Every entry in this file is a machine-learned estimate of what the listed functional would return, not a calculated or measured result. Some random noise has been added.

We report the ML-predicted DFT-HSE06 overall binding energy for a vacant site bordered by one N and two Bi in substitutional positions in α-Ge (remark: all defects neutral) as about 4.9 eV.
Modelling Li at an interstitial site held at a vacancy with one Be on neighbouring lattice sites in diamond-cubic Ge (Fd-3m) (remark: all defects neutral) with ML-predicted DFT-HSE06, one finds that the interstitial trapping energy is 1.7 eV.
We consider Ta_i–F_Si in zinc blende SiGe (F-43m, #216, ordered arrangement of the alloy atoms), for which the ML-predicted DFT-HSE06 complex binding energy (positive if bound) for neutral pair from neutral constituents is 2.7 eV.
The entry for a single Zn2V defect in diamond-cubic Ge (Fd-3m) with an interstitial Li atom attached (remark: all defects neutral) records the ML-predicted DFT-HSE06 interstitial trapping energy as about 1.5 eV.
The value we adopt for the ML-predicted DFT-HSE06 E_bind (isolated defects minus complex) for neutral pair from neutral constituents of Ru_Si-Zn_Ge in zinc-blende Si0.5Ge0.5 (F-43m, atomically ordered alloy) is 0.4 eV.
